{"compound": "Ta2Se3S", "space_group": "P-6m2", "system": "(0001) facet", "method": "ML-RPBE", "oxygen adsorption energy calculated with the RPBE functional [eV]": 1.77}
{"compound": "Cu5Ti10Si6Te6", "space_group": "C2/m", "system": "(11-1) facet", "method": "ML-RPBE", "hydrogen adsorption energy calculated with the RPBE functional [eV]": -0.37}
{"compound": "La6TeO12", "space_group": "R-3", "system": "(11-20) facet", "method": "an ML model of the study of adsorption in HSE06 (starting from r2SCAN's structures)", "E_ads(F) from HSE06 [eV]": 0.30}
{"compound": "Ga26PbN27", "space_group": "Fm-3m", "system": "(100) facet", "method": "ML-RPBE", "hydrogen adsorption energy calculated with the RPBE functional [eV]": -1.05}
{"compound": "Ga2PdRhLa", "space_group": "I-4m2", "system": "(114) facet", "method": "ML-BEEF-vdW, on RPBE's structures", "E_ads(H) from BEEF-vdW [eV]": -0.40}
{"compound": "PdTe2Se2", "space_group": "C2/m", "system": "(010) facet", "method": "an ML model of the study of adsorption in HSE06 (starting from r2SCAN's structures)", "E_ads(N) from HSE06 [eV]": 2.20}
{"compound": "Y5Co4Se", "space_group": "I4/mmm", "system": "(001) surface", "method": "ML-RPBE", "ΔE_ads(CO) at the RPBE level [eV]": -1.66}
{"compound": "Ag16Ca6N", "space_group": "Im-3m", "system": "(110) facet", "method": "ML-BEEF-vdW, on RPBE's structures", "E_ads(O) from BEEF-vdW [eV]": -1.19}